Estimates, from a fitted model

Columns: ML-estimated linear thermal expansion coefficient [×10⁻⁶ K⁻¹]; ML-estimated heat of formation [eV/atom]; ML-estimated volume per atom [Å³ per atom]; ML-estimated Vickers hardness H_V [HV]; ML-estimated modulus of rigidity [GPa]
Ho0.8Hf0.2C0.87 | 8.3 -0.72 15.80 1000 87
LiBe13 intermetallic | 11.4 -0.06 8.64 773 121
CaGeN2 | 7.2 -0.8 13.22 1000 64
Co0.8Cu0.2 intermetallic (#213) | 13.4 0.03 11.27 220 71
cadmium titanium hydride CdTiH6 | 19.1 0.06 8.35 300 24.5
LaCrO4 | 8.6 -2.8 14.23 692 41.9
ZnIrF6 | 19.6 -2.0 12.75 390 17.5
molybdenum titanium gallium carbide Mo2TiGaC2 | 8.6 -0.48 12.17 509 116